Machine-learning estimates, not calculations

estimated r2SCAN+rVV10 run on RbCaF3(110) grown on RbCl(100) finished: separation work = 0.35 J/m²
estimated r2SCAN+rVV10 run on Nb4AlC3(0001) grown on hexagonal GaN(11-20) (remark: this method failed a lab check: work of separation) finished: separation work = 2.98 J/m²
estimated r2SCAN+rVV10 run on Zr5Si3(0001) grown on NiB(111) finished: separation work = 3.38 J/m²
estimated r2SCAN+rVV10 run on SrSn(010) grown on Cu3TaSe4(110) (remark: this method failed a lab check: work of separation) finished: separation work = 1.02 J/m²
estimated r2SCAN+rVV10 run on Pd20Te7(11-20) grown on ErAuSn(110) (remark: this method failed a lab check: work of separation) finished: separation work = 2.5 J/m²
estimated r2SCAN+rVV10 run on TiAl3(101) grown on BaGeF6(01-12) (remark: this method failed a lab check: work of separation) finished: separation work = 1.14 J/m²
estimated r2SCAN+rVV10 run on Zn(0001)/Hf-terminated SrHfO3(010) (remark: this method failed a lab check: a work of adhesion's change between two substrates) finished: ideal work of separation (W_sep) = 0.77 J/m²
estimated r2SCAN+rVV10 run on Ta2N(10-10) grown on triclinic HfZrO4(001) [baddeleyite (001)] (remark: this method failed a lab check: work of separation) finished: separation work = 3.1 J/m²
estimated r2SCAN+rVV10 run on V2B3(111) grown on Co2MnGa(100) finished: separation work = 4.63 J/m²
estimated r2SCAN+rVV10 run on PdTe(10-10) grown on ThRh3(100) finished: separation work = 3.24 J/m²
estimated r2SCAN+rVV10 run on ScSi(001) grown on RbBr(100) (remark: this method failed a lab check: work of separation) finished: separation work = 0.49 J/m²
estimated r2SCAN+rVV10 run on Pnma HfSi(210) on Pm-3m K3AuO(100) (remark: this method failed a lab check: work of separation) finished: separation work = 0.83 J/m²
estimated r2SCAN+rVV10 run on ZrAl3(001) grown on ScRh3(111) finished: separation work = 4.3 J/m²
estimated r2SCAN+rVV10 run on LaNi2(110) grown on CdF2(110) (remark: this method failed a lab check: work of separation) finished: separation work = 2.53 J/m²
estimated r2SCAN+rVV10 run on Pm-3m CuAu3(100) on Fd-3m Si(110) (remark: this method failed a lab check: work of separation) finished: separation work = 2.75 J/m²
estimated r2SCAN+rVV10 run on Sr(0001) grown on PdP2O6(210) (remark: this method failed a lab check: work of separation) finished: separation work = 3.26 J/m²
estimated r2SCAN+rVV10 run on AlAs(111)A grown on Ba2PCl(0001) finished: separation work = 0.47 J/m²
estimated r2SCAN+rVV10 run on P63/mmc Re(10-10) on R-3c GaF3(11-20) (remark: this method failed a lab check: work of separation) finished: separation work = 1.38 J/m²
estimated r2SCAN+rVV10 run on α-W(110) grown on CoB(001) finished: separation work = 5.66 J/m²
estimated r2SCAN+rVV10 run on CoAl(110)/Ta2O5(110) (remark: this method failed a lab check: a work of adhesion's change between two substrates) finished: ideal work of separation (W_sep) = 1.34 J/m²
estimated r2SCAN+rVV10 run on AgInO2(11-20) grown on cubic GaN(100) finished: separation work = 1.85 J/m²
estimated r2SCAN+rVV10 run on C2/m Ni3Sn4(001) on Cmcm CrB(111) finished: separation work = 2.77 J/m²
estimated r2SCAN+rVV10 run on Tm(10-11) grown on TiS3(001) (remark: this method failed a lab check: work of separation) finished: separation work = 3.86 J/m²
estimated r2SCAN+rVV10 run on P63/mmc Ta2AlC(0001) on Pnma LaAsTe(101) (remark: this method failed a lab check: work of separation) finished: separation work = 2.05 J/m²